Estimates for ideal, clean interfaces

rhombohedral LaAlO3(11-20)/monoclinic ScTaO4(110) | ML-estimated r²SCAN+rVV10 | work of separation 2.08 J m⁻²
tetragonal Mo5Ge3(101)/cubic ScPd3(111) | ML-estimated r²SCAN+rVV10 | work of separation 3.39 J m⁻²
cubic Laves phase YRh2(110)/hexagonal HfB2(10-11) | ML-estimated r²SCAN+rVV10 | work of separation 4.09 J m⁻²
3C-Ag(111)/orthorhombic LaOS(110) | ML-estimated r²SCAN+rVV10 (remark: this method failed a lab check: work of separation) | work of separation 0.76 J m⁻²